Machine-learning estimates, not calculations

[surrogate DFT-r2SCAN] Ge (germanium), tantalum diffusing interstitially, charge state +1: migration barrier = 1.57 eV
[surrogate DFT-HSE06] CdTe (F-43m), La migration by the interstitial mechanism, zinc-blende, charge +3: migration barrier = 1.19 eV
[ML-DFT-r2SCAN] ZnTe (F-43m), Nb migration by the vacancy mechanism, zinc-blende, on Zn's site, paired with a vacancy of Zn, charge +1: migration barrier = 1.61 eV
[ML-predicted DFT-HSE06] tetragonal zirconia, cobalt diffusing interstitially, charge state +3: migration barrier = 2.59 eV
[ML-DFT-r2SCAN] ordered ferroelectric HZO, phosphorus diffusing interstitially, charge state +1: migration barrier = 1.13 eV
[ML-estimated DFT-HSE06] bulk 2H-tungsten disulfide, arsenic diffusing interstitially, charge state +3: migration barrier = 1.3 eV
[ML-DFT-HSE06] Al2O3 (R-3c), Sb migration by the interstitial mechanism, corundum, charge +1: migration barrier = 1.99 eV
[ML-estimated DFT-r2SCAN] AlN (P63mc), As migration by the interstitial mechanism, wurtzite, charge +1: migration barrier = 1.23 eV